formula  space group  case  functional  remark  result
Ba8O48Ta14TcW  C2, #5  -  ML-r2SCAN  -  ΔH_f -3.2 eV per atom
YScO3  C2/c  -  ML-r2SCAN  without LO-TO splitting  highest-frequency Γ mode without LO–TO splitting 682 cm-1
C4GaNb6  Cmcm, #63  -  ML-r2SCAN  -  bare plasma frequency ω_pl 3.0 eV
a-Pb–Si–Te (60 at.% Pb, 15 at.% Si and 25 at.% Te)  -  -  ML-r2SCAN with HSE06's shift  a learned potential made the glass; this method failed a lab check  predicted E_Tauc 0.8 eV
Fm-3m CaS(100) on P63/mmc MoSe2(0001)  -  -  ML-r2SCAN+rVV10 with HSE06 band edges  -  VBO (film relative to the substrate) -0.2 eV
Pb(100)–ML Sb2Te3 interface  -  -  ML-r2SCAN+rVV10  -  unrelaxed work of adhesion 0.4 J/m2
amorphous Ge17S71Se12  -  -  ML-r2SCAN+rVV10  a learned potential made the glass  mass per unit volume 2.6 g/cc
BaCr3Ni12Rh  P-3m1  -  ML-r2SCAN  -  predicted bandgap energy 0.0 eV
Pd(111) in contact with Ni2Si(100) (Co2Si type)  -  -  ML-r2SCAN+rVV10  this method failed a lab check  work of separation 3.7 J/m2
cubic RuS2(100) on a cubic SrTiO3(110) substrate, lattice match 2  -  -  ML-r2SCAN+rVV10  this method failed a lab check  work of separation 1.0 J/m2
In6Pd30ScY3  Amm2, #38  -  ML-r2SCAN  -  shear modulus G 48 GPa
MoO5RbSi  C2/c, #15  -  ML-r2SCAN+U  -  effective mass of electrons 1.5 m₀
amorphous As33Ga28Lu27P12 oxide  -  -  ML-r2SCAN  a learned potential made the glass  low-frequency dielectric constant 10
AgBaRhS3  P21/m, #11  -  ML-r2SCAN  without LO-TO splitting  highest-frequency Γ mode without LO–TO splitting 335 cm-1
CoGa8Mg2  P4/mmm, #123  -  ML-PBEsol  -  room-temperature resistivity 16 μΩ·cm
Al5RhSc6  Cmmm, #65  (101) facet  ML-r2SCAN  -  H adsorption energy (r2SCAN) -1.1 eV